## cubic Ti₃AlN₄ in Pm3̄m
ML-r²SCAN results
vibrational free energy F_vib at T = 200 K: 69 meV atom⁻¹

## tetragonal Sc₃SnN in P4/mbm
ML-r²SCAN results
vibrational free energy F_vib at T = 200 K: 28 meV atom⁻¹